Crystal & Space group & System & Theory & Remark & Result \\
\hline
Y$_{12}$Mg$_{2}$Ni$_{2}$Pd$_{24}$Pt$_{3}$ & Imm2 & - & ML-DFT (r2SCAN) & - & formation enthalpy -0.86 eV per atom \\
amorphous SiAsS (atomic ratio Si:As:S = 3:24:73) & - & - & ML-hybrid DFT (HSE06) & a learned potential made the glass & predicted band gap excluding tail states 2.89 eV \\
Ca$_{3}$MgZn$_{3}$CuO$_{8}$ & R3m & - & ML-DFT (r2SCAN) & - & formation enthalpy -2.23 eV per atom \\
Pnnm CaCl2(100) on Fm-3m CeO2(111) & - & - & ML-r²SCAN+rVV10 with HSE06 band edges & - & valence band offset E$_{v}$(CaCl$_{2}$) − E$_{v}$(CeO$_{2}$) -0.25 eV \\
bilayer MoMnTeO6 & - & - & ML-r²SCAN+rVV10 & this method failed a lab check & work of separation 0.541 J/m^2 \\
amorphous InS & - & - & ML-r²SCAN+rVV10 & a learned potential made the glass & ρ 4.75 g/cm^3 \\
amorphous Mg$_{36.9}$Al$_{6.5}$Zr$_{3.3}$O$_{53.3}$ & - & - & ML-DFT (r2SCAN) & a learned potential made the glass & static dielectric constant ε$_{0}$ 11.0 \\
Cs$_{3}$LiCu$_{2}$Cl$_{8}$ & C2/m & - & ML-hybrid DFT (HSE06) & - & predicted bandgap 1.58 eV \\
2L-Ca(OH)$_{2}$ & - & - & ML-r²SCAN+rVV10 & this method failed a lab check & work of separation 0.461 J/m^2 \\
Se & P3$_{1}$21 & Sr on a lattice site (SrSe), in the growth that favours it most & ML-r²SCAN+rVV10 with HSE06 band edges & further charges may be stable & energy of defect formation with the Fermi level at the gap centre 2.13 eV \\
CrNb$_{21}$O$_{17}$ & P4/mmm & - & ML-hybrid DFT (HSE06) & - & predicted bandgap 0.00 eV \\
Ag$_{4}$Ca$_{2}$MgSi$_{2}$N$_{6}$ & C2/m & substitutional Li on the Mg site (LiMg) & ML-r²SCAN with HSE06 band edges & further charges may be stable & (0/-) defect level above the top of the valence band 0.18 eV \\